Estimated by a model fitted to DFT

Q: What does ML-predicted r2SCAN+rVV10 give for P63/mcm Nb5N6(0001) grown on Cmc21 Al4CO4(110) (remark: this method failed a lab check: work of separation)?
A: The work of separation is 2 J/m2.

Q: What does ML-predicted r2SCAN+rVV10 give for an Ag(001)/TaB(101) stack (remark: this method has passed no lab check, and failed one on pairs that react)?
A: The work of separation is 2.3 J/m2.

Task: estimate the ML-predicted r2SCAN+rVV10 result for P-4m2 AlInP2(100) [zincblende (110)] grown on Pnma LaCrO3(001).
Answer: work of separation 2.1 J/m2

Task: estimate the ML-predicted r2SCAN+rVV10 result for I41/amd TaBO4(110) grown on P63/mmc SrAgP(10-10).
Answer: work of separation 0.7 J/m2

Task: estimate the ML-predicted r2SCAN+rVV10 result for Pm-3m PrMg(110) grown on I4/mcm CoSn2(100).
Answer: work of separation 2.1 J/m2

Task: estimate the ML-predicted r2SCAN+rVV10 result for C2/m NbAs2(20-1) grown on Pm-3m TbHg(100).
Answer: work of separation 2.9 J/m2

Q: What does ML-predicted r2SCAN+rVV10 give for P6222 TaGe2(10-10) grown on R-3m MgCN2(01-12) (remark: this method failed a lab check: work of separation)?
A: The work of separation is 1.2 J/m2.

Q: What does ML-predicted r2SCAN+rVV10 give for P63/mmc BaNiO3(10-10) on R-3m KErS2(10-14)?
A: The work of separation is 0.6 J/m2.

Q: What does ML-predicted r2SCAN+rVV10 give for I-4 Zr3Te(110) grown on Im-3m Na(110)?
A: The work of separation is 1.1 J/m2.

Task: estimate the ML-predicted r2SCAN+rVV10 result for P63/mmc NiSb(10-10) grown on P21/m HfSe3(10-1) (remark: this method failed a lab check: work of separation).
Answer: work of separation 0.5 J/m2

Q: What does ML-predicted r2SCAN+rVV10 give for Fm-3m Cu(111) grown on I4/mcm Ta2Ni(101)?
A: The work of separation is 4.1 J/m2.

Task: estimate the ML-predicted r2SCAN+rVV10 result for I-42d MgGeP2(001) grown on Fd-3m ZnGa2O4(100).
Answer: work of separation 2.5 J/m2

Task: estimate the ML-predicted r2SCAN+rVV10 result for Pm-3m CsPbBr3(110) grown on P21/m HfSe3(10-1).
Answer: work of separation 0.3 J/m2

Task: estimate the ML-predicted r2SCAN+rVV10 result for Pm-3m Fe4N(111) on P63/mmc Zr(0001).
Answer: work of separation 4.5 J/m2

Q: What does ML-predicted r2SCAN+rVV10 give for I-42d CuPN2(100) on Immm LiC(101)?
A: The work of separation is 1.3 J/m2.

Q: What does ML-predicted r2SCAN+rVV10 give for Cmcm ScGe2(010) grown on Fm-3m ZrB12(111)?
A: The work of separation is 3.7 J/m2.

Task: estimate the ML-predicted r2SCAN+rVV10 result for P21212 Pd7Se4(100) grown on Fm-3m LaMg3(100).
Answer: work of separation 3.3 J/m2

Q: What does ML-predicted r2SCAN+rVV10 give for Pnma Sr2Sn(001) grown on Pnma CaZrO3(010)?
A: The work of separation is 1.1 J/m2.

Q: What does ML-predicted r2SCAN+rVV10 give for P63/mmc Tc(0001) grown on I-42d ZnGeAs2(110) (remark: this method failed a lab check: work of separation)?
A: The work of separation is 2.6 J/m2.

Task: estimate the ML-predicted r2SCAN+rVV10 result for P-62m TaN(11-20) grown on I-42d CdSnAs2(110) (remark: this method failed a lab check: work of separation).
Answer: work of separation 0.7 J/m2

Task: estimate the ML-predicted r2SCAN+rVV10 result for R-3 SbI3(0001) grown on P42/mnm GeO2(110).
Answer: work of separation 0.3 J/m2

Q: What does ML-predicted r2SCAN+rVV10 give for I-42d CdSnAs2(110) on F-43m SiC(110)?
A: The work of separation is 1.8 J/m2.

Q: What does ML-predicted r2SCAN+rVV10 give for I4/m Ti5Te4(100) grown on P6/mmm ScB2(10-11)?
A: The work of separation is 1 J/m2.

Q: What does ML-predicted r2SCAN+rVV10 give for Pm-3m ScPd3(100) grown on R-3 Pd20Te7(11-20)?
A: The work of separation is 3.1 J/m2.